Estimates, from a fitted model

Columns: ML-estimated thermal conductivity [W/(m K)]; ML-estimated atomic volume Ω [Å³]; ML-estimated Debye temperature θ_D [K]; ML-estimated T_m [kelvin]; ML-estimated shear modulus G [GPa]
NbLaPb is 2.2 26.7 178 1637 29
LiCaF3 is 3.8 11.06 548 1180 44
HoTlSi3S8 is 0.8 23.8 244 1182 17
AlRbP2Cl4 is 1.0 28.9 170 523 5.6
Pb0.41Sn0.59S is 0.53 25.0 205 1061 22
Tl3VSi4 is 10 21.0 216 893 30
TiFeP is 10 12.44 541 1967 110
Cu0.5225Na0.0275Ag0.4InTe2 is 1.4 31.0 175 988 16
Sn3P4Pd is 11 20.9 288 897 36
Al0.5B0.5N is 47 8.38 1147 1915 180
AlSe is 14 24.3 243 1375 18